C9H16O3 (P21) / ML-HSE06 hybrid DFT / elastic shear modulus 5.8 GPa
Ba43SrSb7Rh21Au4 (Amm2) / ML-r2SCAN meta-GGA / elastic shear modulus 12.5 GPa
LaNiZn (P-62m) / ML-r2SCAN meta-GGA / elastic shear modulus 23.8 GPa
Mg3Nb3Zn15Cu19Pd (I4mm) / ML-r2SCAN meta-GGA / elastic shear modulus 52 GPa
AlMo2(BO3)3 (Pm) / ML-r²SCAN+U / elastic shear modulus 80 GPa
RbGaAl2SnP4 (P3m1) / ML-r²SCAN+rVV10 / elastic shear modulus 37.3 GPa
Rb8Li8Mg7CoO16 (Cm) / ML-r2SCAN meta-GGA / elastic shear modulus 30.6 GPa
Mg3Mn3BeRu7 (I41/a) / ML-r2SCAN meta-GGA / elastic shear modulus 89 GPa
Ir4Sn3Sr (Pm) / ML-r2SCAN meta-GGA / elastic shear modulus 48.4 GPa
GdIr3Ru4O13 (I4/mmm) / ML-r2SCAN meta-GGA / elastic shear modulus 99 GPa
Sr3WN4 (C2/c) / ML-r2SCAN meta-GGA / elastic shear modulus 30.7 GPa
AgRu4Li2O4·3H2O (Cc) / ML-r²SCAN+rVV10 / elastic shear modulus 47.7 GPa
V3NiAl2C (Fd-3m) / ML-r2SCAN meta-GGA / elastic shear modulus 147 GPa
Fe2ReIn (Cmcm) / ML-r2SCAN meta-GGA / elastic shear modulus 61 GPa
CuNi5 (P-3m1) / ML-r2SCAN meta-GGA / elastic shear modulus 94 GPa
ScRh2Si5 (Immm) / ML-r2SCAN meta-GGA / elastic shear modulus 53 GPa
Sc5Re2O12 (C2/m) / ML-r2SCAN meta-GGA / elastic shear modulus 89 GPa
NiSbCo (Pnma) / ML-r²SCAN+rVV10 / elastic shear modulus 55 GPa
CaPbSe2 (I41/amd) / ML-r2SCAN meta-GGA / elastic shear modulus 30.0 GPa
C16K4F10Te4 (P-1) / ML-r²SCAN+rVV10 / elastic shear modulus 6.3 GPa
U3TiSn5 (Pca21) / ML-r2SCAN meta-GGA / elastic shear modulus 41.2 GPa
FeNiSn (Pnma) / ML-r2SCAN meta-GGA / elastic shear modulus 43.8 GPa
NaSr6Ca23 (C2/m) / ML-r2SCAN meta-GGA / elastic shear modulus 7.5 GPa
Ba5Li2Y8MnNi9O29 (Pc) / ML-r²SCAN+U / elastic shear modulus 72 GPa
RuP3O9 (P21/c) / ML-r²SCAN+rVV10 / elastic shear modulus 34.9 GPa
NpNNb (P4/nmm) / ML-r2SCAN meta-GGA / elastic shear modulus 72 GPa
Nb14Tl2Hg2Te4Se (Cm) / ML-r²SCAN+rVV10 / elastic shear modulus 37.4 GPa
La2MgSn8 (P-1) / ML-r2SCAN meta-GGA / elastic shear modulus 22.3 GPa
Pd4Be3Si (Im-3m) / ML-r2SCAN meta-GGA / elastic shear modulus 47.2 GPa
Co5Ni2Rh2 (P-1) / ML-r2SCAN meta-GGA / elastic shear modulus 91 GPa
CdSnAs8 (C2/c) / ML-r²SCAN+rVV10 / elastic shear modulus 23.4 GPa
CaNbSe2 (P4/mmm) / ML-r2SCAN meta-GGA / elastic shear modulus 45.7 GPa